Crystal	Symmetry	Case	Functional	Result
BeAlCN3	P21	-	ML-DFT (r2SCAN)	isotope-pure κph at T = 300 K, averaged over directions (BTE, r2SCAN) 60 W/(m K)
Ti3GeSe8	C222	at 300 kelvin	ML-DFT (r2SCAN)	kL (no isotope scattering) 5.3 W/(m K)
SrY2CdAg2S6	P2_1	at 300 kelvin	ML-r2SCAN+rVV10	kL (no isotope scattering) 0.85 W/(m K)
ZnSnS3	C222_1	temperature: 300	ML-r2SCAN+rVV10	isotope-pure κph at T = 300 K, averaged over directions (BTE, r2SCAN) 6.5 W/(m K)
europium orthotantalate (EuTaO4)	Pnna	-	ML-r2SCAN+rVV10	isotope-pure κph at T = 300 K, averaged over directions (BTE, r2SCAN) 5.4 W/(m K)
Na6Ag2As2Pd3Se8	Cmc2_1	temperature: 300	ML-r2SCAN+rVV10	isotope-pure κph at T = 300 K, averaged over directions (BTE, r2SCAN) 0.45 W/(m K)
CrGeSbO6	P42nm	at 300 K	ML-r2SCAN+U	kL (no isotope scattering) 35 W/(m K)
YCuSc4S8	R3m	at 300 kelvin	ML-DFT (r2SCAN)	kL (no isotope scattering) 3.12 W/(m K)
LaY3Te6	C2	temperature: 300	ML-DFT (r2SCAN)	isotope-pure κph at T = 300 K, averaged over directions (BTE, r2SCAN) 1.87 W/(m K)
B7H15C7NO5	C2/m	at 300 kelvin	ML-r2SCAN+rVV10	kL (no isotope scattering) 2.49 W/(m K)
Al3Ga9Te14	P2_1/m	at 300 kelvin	ML-DFT (r2SCAN)	kL (no isotope scattering) 2.10 W/(m K)
SrIn2Se2S2	Cccm	-	ML-r2SCAN+rVV10	isotope-pure κph at T = 300 K, averaged over directions (BTE, r2SCAN) 2.11 W/(m K)
nickel germanate (Ni2GeO4)	Fddd	at 300 kelvin	ML-r2SCAN+U	kL (no isotope scattering) 13.4 W/(m K)
RbTaMoSe4	Pmm2	at 300 kelvin	ML-r2SCAN+rVV10	kL (no isotope scattering) 3.7 W/(m K)
KBeAs	P63/mmc	at 300 K	ML-r2SCAN+rVV10	kL (no isotope scattering) 13.2 W/(m K)
LiNH2	P1	-	ML-r2SCAN+rVV10	isotope-pure κph at T = 300 K, averaged over directions (BTE, r2SCAN) 7.0 W/(m K)
CuGa2GeS6	I2_12_12_1	at 300 kelvin	ML-DFT (r2SCAN)	kL (no isotope scattering) 5.2 W/(m K)
Ba2ScNbO6	P2_1/c	-	ML-DFT (r2SCAN)	isotope-pure κph at T = 300 K, averaged over directions (BTE, r2SCAN) 3.20 W/(m K)
KAuS2	Cmcm	at 300 kelvin	ML-DFT (r2SCAN)	kL (no isotope scattering) 2.14 W/(m K)
Y2SeS2	Immm	-	ML-r2SCAN+rVV10	isotope-pure κph at T = 300 K, averaged over directions (BTE, r2SCAN) 7.8 W/(m K)
Y2CuGe4O12	P-1	at 300 kelvin	ML-r2SCAN+U	kL (no isotope scattering) 4.2 W/(m K)
Sr2MnSeO6	P2_1/c	at 300 kelvin	ML-r2SCAN+U	kL (no isotope scattering) 2.80 W/(m K)
Be23Si5N22	Pm	at 300 kelvin	ML-DFT (r2SCAN)	kL (no isotope scattering) 39 W/(m K)
BiB2S4	P4/nnc	-	ML-r2SCAN+rVV10	isotope-pure κph at T = 300 K, averaged over directions (BTE, r2SCAN) 7.2 W/(m K)